# Neural-network predictions (not simulated directly)

ML-HSE06 with spin-orbit coupling where it matters, averaged at 300 K, over all directions run on AsH4GeI3 (space group Pna21), carriers: holes finished: direction-averaged hole mass from HSE06 = 0.50 m₀
an ML model of a dielectric-dependent hybrid+SOC run on PbGe0.5Hf0.5O3–LaAlO3 heterointerface, strained to LSAT (001) (remark: this method failed a lab check) finished: conduction band offset ΔE_c (positive if lower in PbHf0.5Ge0.5O3) = 1.48 eV
ML-DD-RSH-CAM run on GeO2 (space group Pbcn), F_O (remark: further charges may be stable) finished: (0/-) level relative to the valence band maximum = 5.51 eV
ML-HSE06+SOC run on Hg0.1875Zn0.8125S0.75Te0.25–GaAs heterointerface, strained to GaAs (001) (remark: this method failed a lab check) finished: valence band offset ΔE_v (positive if lower in GaAs) = -0.57 eV
ML-r2SCAN+rVV10 run on amorphous B21.6Hf10.2La6.1O62 (remark: a learned potential made the glass) finished: formation energy E_f = -3.14 eV per atom
ML-HSE06+SOC run on GaSb0.125As0.875–Ga0.4375In0.5625As heterointerface, strained to InP (001) (remark: this method failed a lab check) finished: valence band offset ΔE_v (positive if lower in In0.5625Ga0.4375As) = 0.24 eV
ML-r2SCAN+D4 run on Sn (space group Fd-3m), (111)-oriented surface finished: electron work function = 4.44 eV
ML-r2SCAN run on amorphous molybdenum-silicon-boron (21 at.% Mo, 61 at.% Si and 18 at.% B) (remark: a learned potential made the glass; the modulus is about 15% above a fully relaxed glass's) finished: modulus of elasticity in tension = 144 GPa
ML-r2SCAN run on Pd3B/ZnSe(001) stack finished: interfacial energy = 0.92 J/m²
ML-r2SCAN+rVV10 with HSE06 band edges run on Fe(110) on MgO(110) finished: electron injection barrier = 2.78 eV
ML-HSE06 on a learned potential's paths run on Zn3V2O8 (space group C2/c), Zn migration by the interstitial mechanism, charge: 2, path: the easiest finished: migration energy barrier = 0.49 eV
ML-r2SCAN+rVV10 run on Ca(001) on Nb2C(0001) (remark: this method failed a lab check) finished: interfacial cleavage energy = 2.02 J/m²